Estimates for ideal, clean interfaces

P42/nmc Nb4O5(201) on Pm-3n V3Sn(111) by ML-estimated r2SCAN+rVV10 -> ideal work of separation (W_sep) 3.44 J/m^2
BaHBr(001) deposited on Si(100) by ML-estimated r2SCAN+rVV10 -> ideal work of separation (W_sep) 0.35 J/m^2
YZn(100) deposited on Ca3VN3(100) by ML-estimated r2SCAN+rVV10 (remark: this method failed a lab check: work of separation) -> ideal work of separation (W_sep) 1.41 J/m^2
B13C2(01-12) deposited on SrCl2(111) by ML-estimated r2SCAN+rVV10 (remark: this method failed a lab check: work of separation) -> ideal work of separation (W_sep) 0.87 J/m^2
Ca(001)–calcite-structured MgCO3(10−14) interface by ML-estimated r2SCAN+rVV10 (remark: this method failed a lab check: a work of adhesion's change between two substrates) -> separation work 0.66 J/m^2
Pm-3m HfIr3(100) on Im-3m W(110) by ML-estimated r2SCAN+rVV10 -> ideal work of separation (W_sep) 6.38 J/m^2
Fm-3m PmPo(100) on P63/mmc NiSb(10-11) by ML-estimated r2SCAN+rVV10 -> ideal work of separation (W_sep) 1.74 J/m^2
cubic ZrO2(110) deposited on AlAs(110) by ML-estimated r2SCAN+rVV10 -> ideal work of separation (W_sep) 1.29 J/m^2
NdGa2(0001) deposited on Y5Si3(0001) by ML-estimated r2SCAN+rVV10 -> ideal work of separation (W_sep) 2.37 J/m^2
LaRh2(110) deposited on YF3(010) by ML-estimated r2SCAN+rVV10 (remark: this method failed a lab check: work of separation) -> ideal work of separation (W_sep) 0.73 J/m^2
ZrN(100) deposited on Y2C(0001) by ML-estimated r2SCAN+rVV10 -> ideal work of separation (W_sep) 1.72 J/m^2
YB2(10-10) deposited on InTe(100) by ML-estimated r2SCAN+rVV10 -> ideal work of separation (W_sep) 1.84 J/m^2
CdF2(111) deposited on MgSe2(100) by ML-estimated r2SCAN+rVV10 -> ideal work of separation (W_sep) 0.76 J/m^2
HfN(100) deposited on ZrSe3(001) by ML-estimated r2SCAN+rVV10 (remark: this method failed a lab check: work of separation) -> ideal work of separation (W_sep) 1.67 J/m^2
P6/mmm ZrB2(0001) on Cmcm AgCuS(010) by ML-estimated r2SCAN+rVV10 (remark: this method failed a lab check: work of separation) -> ideal work of separation (W_sep) 3.22 J/m^2
LuIr2(100) deposited on YSi(010) by ML-estimated r2SCAN+rVV10 -> ideal work of separation (W_sep) 2.99 J/m^2
Pm-3m TmIn3(110) on Fm-3m Ag(110) by ML-estimated r2SCAN+rVV10 -> ideal work of separation (W_sep) 1.88 J/m^2
FePt(001) deposited on SrO(100) by ML-estimated r2SCAN+rVV10 (remark: this method failed a lab check: work of separation) -> ideal work of separation (W_sep) 0.75 J/m^2
Au(100) deposited on CaMg2Sb2(0001) by ML-estimated r2SCAN+rVV10 (remark: this method failed a lab check: work of separation) -> ideal work of separation (W_sep) 1.54 J/m^2
Ir(100) deposited on CuRhO2(10-14) by ML-estimated r2SCAN+rVV10 (remark: this method failed a lab check: work of separation) -> ideal work of separation (W_sep) 2.97 J/m^2
Cmcm VB(010) on R-3c LaCuO3(01-12) by ML-estimated r2SCAN+rVV10 -> ideal work of separation (W_sep) 6.28 J/m^2
Fm-3m Ir(111) on Pm-3m HoRh(111) by ML-estimated r2SCAN+rVV10 -> ideal work of separation (W_sep) 4.17 J/m^2
Pt2Si(101) deposited on GaAs(110) by ML-estimated r2SCAN+rVV10 (remark: this method failed a lab check: work of separation) -> ideal work of separation (W_sep) 1.5 J/m^2
TiSi2(010) (Cmcm) deposited on NdOCl(001) by ML-estimated r2SCAN+rVV10 (remark: this method failed a lab check: work of separation) -> ideal work of separation (W_sep) 0.64 J/m^2